Machine-learning estimates, not calculations

formula	functional	work of separation [J/m²]
Rb<sub>2</sub>CaH<sub>4</sub>(001) deposited on ZrSe<sub>2</sub>(0001)	surrogate r²SCAN+rVV10	0.23
ZrH<sub>2</sub>(101) deposited on Sb(0001)	surrogate r²SCAN+rVV10	0.86